ML estimates for real and hypothetical materials.

At the ML-r2SCAN meta-GGA level, a crystalline AlV/a-ZrO2 gate stack, with 4.5 interfacial O atoms per nm² (remark: a learned potential made the glass; this method failed a lab check) shows an effective work function (EWF) of 3.8 eV.

According to ML-r2SCAN meta-GGA, a largely disordered Sc3Ni/a-HfO2 gate stack, with 2 interfacial O atoms per nm² (remark: a learned potential made the glass; this method failed a lab check) has an effective work function (EWF) of 3.4 eV.

According to ML-r2SCAN meta-GGA, Pt3Ni on amorphous SiO2 (remark: a learned potential made the glass; this method failed a lab check) has an effective work function (EWF) of 5.0 eV.

At the ML-r2SCAN meta-GGA level, a CdAl/a-HfO2 gate stack (remark: a learned potential made the glass; this method failed a lab check) shows an effective work function (EWF) of 3.5 eV.

At the ML-r2SCAN meta-GGA level, a crystalline Cr3Ir/a-Al2O3 gate stack, with 2 interfacial O atoms per nm² (remark: a learned potential made the glass; this method failed a lab check) shows an effective work function (EWF) of 4.7 eV.

According to ML-r2SCAN meta-GGA, a crystalline NiW/a-Al2O3 gate stack (remark: a learned potential made the glass; this method failed a lab check) has an effective work function (EWF) of 4.4 eV.

According to ML-r2SCAN meta-GGA, an Y3Zr/a-Al2O3 gate stack (remark: a learned potential made the glass; this method failed a lab check) has an effective work function (EWF) of 3.4 eV.

According to ML-r2SCAN meta-GGA, a crystalline WAlC2/a-Al2O3 gate stack, with 4.5 interfacial O atoms per nm² (remark: a learned potential made the glass; this method failed a lab check) has an effective work function (EWF) of 4.1 eV.

According to ML-r2SCAN meta-GGA, a PtV/a-Al2O3 gate stack, with 7 interfacial O atoms per nm² (remark: a learned potential made the glass; this method failed a lab check) has an effective work function (EWF) of 5.5 eV.

According to ML-r2SCAN meta-GGA, a Sn3Al/a-ZrO2 gate stack (remark: a learned potential made the glass; this method failed a lab check) has an effective work function (EWF) of 3.9 eV.

At the ML-r2SCAN meta-GGA level, a largely disordered Cu3Ba/a-Al2O3 gate stack (remark: a learned potential made the glass; this method failed a lab check) shows an effective work function (EWF) of 3.3 eV.

At the ML-r2SCAN meta-GGA level, Hf3W on amorphous ZrO2 (remark: a learned potential made the glass; this method failed a lab check) shows an effective work function (EWF) of 3.7 eV.

At the ML-r2SCAN meta-GGA level, crystalline HfNbN2 on amorphous ZrO2 (remark: a learned potential made the glass; this method failed a lab check) shows an effective work function (EWF) of 3.8 eV.

According to ML-r2SCAN meta-GGA, Nb3Ru on amorphous ZrO2 (remark: a learned potential made the glass; this method failed a lab check) has an effective work function (EWF) of 3.9 eV.

According to ML-r2SCAN meta-GGA, largely disordered Cd3Ca on amorphous Al2O3 (remark: a learned potential made the glass; this method failed a lab check) has an effective work function (EWF) of 3.5 eV.

According to ML-r2SCAN meta-GGA, an Al/a-SiO2 gate stack (remark: a learned potential made the glass; this method failed a lab check) has an effective work function (EWF) of 3.9 eV.

According to ML-r2SCAN meta-GGA, a Nb3Al/a-SiO2 gate stack (remark: a learned potential made the glass; this method failed a lab check) has an effective work function (EWF) of 4.0 eV.

At the ML-r2SCAN meta-GGA level, a crystalline Hf3MoC4/a-HfSiO4 gate stack (remark: a learned potential made the glass; this method failed a lab check) shows an effective work function (EWF) of 4.4 eV.

According to ML-r2SCAN meta-GGA, a Mo3Re/a-Al2O3 gate stack (remark: a learned potential made the glass; this method failed a lab check) has an effective work function (EWF) of 4.0 eV.

At the ML-r2SCAN meta-GGA level, crystalline LuRe on amorphous ZrO2 (remark: a learned potential made the glass; this method failed a lab check) shows an effective work function (EWF) of 3.5 eV.

According to ML-r2SCAN meta-GGA, Mg3Be on amorphous ZrO2 (remark: a learned potential made the glass; this method failed a lab check) has an effective work function (EWF) of 3.6 eV.

At the ML-r2SCAN meta-GGA level, SiMo on amorphous HfO2 (remark: a learned potential made the glass; this method failed a lab check) shows an effective work function (EWF) of 4.0 eV.

According to ML-r2SCAN meta-GGA, an Ir3Zr/a-ZrO2 gate stack, with 2 interfacial O atoms per nm² (remark: a learned potential made the glass; this method failed a lab check) has an effective work function (EWF) of 4.4 eV.

At the ML-r2SCAN meta-GGA level, a crystalline MoAlC2/a-Al2O3 gate stack (remark: a learned potential made the glass; this method failed a lab check) shows an effective work function (EWF) of 3.8 eV.